Surrogate-model predictions

With ML-predicted r2SCAN+rVV10, we obtain for orthorhombic ScGe(010) on tetragonal HgCdTe2(100) [zincblende (110)] (remark: this method failed a lab check: work of separation) a work of separation (WoS) of 1.16 J m⁻². Calculations on Pm-3m ZrRu(100) on Pm-3m Sc3InN(110) with ML-predicted r2SCAN+rVV10 yield a work of separation (WoS) of 3.27 J m⁻². Calculations on hexagonal MoSe2(0001) on monoclinic Nb2O5(100) with ML-predicted r2SCAN+rVV10 yield a work of separation (WoS) of 0.39 J m⁻². With ML-predicted r2SCAN+rVV10, we obtain for cubic Nb(110) on cubic NdPt2(110) a work of separation (WoS) of 3.85 J m⁻². Calculations on Cmcm ZrTe5(010) on P63/mcm Sc5Ge3(0001) with ML-predicted r2SCAN+rVV10 yield a work of separation (WoS) of 1.72 J m⁻². With ML-predicted r2SCAN+rVV10, we obtain for rhombohedral NaScO2(10-14) on hexagonal CdSe(11-20) a work of separation (WoS) of 0.34 J m⁻². Calculations on cubic NiSi2(110) on cubic KMgH3(110) with ML-predicted r2SCAN+rVV10 (remark: this method failed a lab check: work of separation) yield a work of separation (WoS) of 1.3 J m⁻². With ML-predicted r2SCAN+rVV10, we obtain for cubic Ti3AlC(111) on hexagonal NbN(10-10) a work of separation (WoS) of 4.01 J m⁻².